(11-21) K15Te4Se11 surface (P3m1, #156)
functional: ML-r²SCAN
E_vac − E_VBM: 3.26 eV